# Learned estimates of DFT results for materials that may not exist

Within an ML model of a learned potential, a-Se52Ge28Te20 is found to have a dens. of 4.36 g/cc. Within ML-r2SCAN+rVV10, bilayer Mg2Al2Te5 (remark: this method failed a lab check) is found to have an interlayer separation energy of 0.227 J/m2. Sc7WSi8O28 (P1) was studied in ML-hybrid DFT (HSE06), where its predicted Eg equals 2.55 eV. Within ML-DFT (r2SCAN), La3Ru in contact with a-Al2O3 (remark: a learned potential made the glass; this method failed a lab check) is found to have a WF_eff of 3.35 eV. Lanthanum vacancy hopping in La2GaO (P4/mmm) (path: the easiest) was studied in ML-r2SCAN+rVV10 on a learned potential's paths, where its diffusion barrier equals 0.83 eV. Within ML-HSE06 + spin-orbit coupling, In0.625Al0.375As/InP on a (001) GaAs substrate (remark: this method failed a lab check) is found to have a valence band offset Ev(In0.625Al0.375As) − Ev(InP) of 0.33 eV. Within ML-DFT (r2SCAN), Ga on top of Ga2AsSb(001) is found to have an interfacial energy per unit area (γ_int) of 0.55 J/m2. Y8GaSc7O24 (P-1) was studied in ML-DFT (r2SCAN), where its ΔEf equals -3.75 eV atom⁻¹. a-ZnO-Ga2O3-SnO2 (22.8 mol% SnO2 and 19.8 mol% Ga2O3, balance ZnO) was studied in ML-r2SCAN+rVV10 (remark: a learned potential made the glass), where its dens. equals 5.74 g/cc. a-Al2O3-Nb2O5 (30 mol% Nb2O5, balance Al2O3) was studied in ML-DFT (r2SCAN) (remark: a learned potential made the glass), where its εs equals 12.7. a-S76Ge13Ga11 was studied in ML-r2SCAN+rVV10 (remark: a learned potential made the glass), where its Young's modulus equals 16.0 GPa. Within ML-DFT (r2SCAN), Ga4HfSiN4 (P6422) is found to have a ΔEf of -0.63 eV atom⁻¹.